Values estimated by a neural network for known or invented materials:

When tetragonal CuSr₂Te₂F₂ (P-4m2) is calculated with ML-r²SCAN+rVV10 (remark: probably metallic, and in good metals electrons carry most of the heat), the minimum lattice contribution to the thermal conductivity is 0.56 W m-1 K-1.

When monoclinic Cd₃Te₂O₆Cl₂ (C2/m) is calculated with ML-r²SCAN+D4, the predicted lowest direct bandgap is 3.6 eV.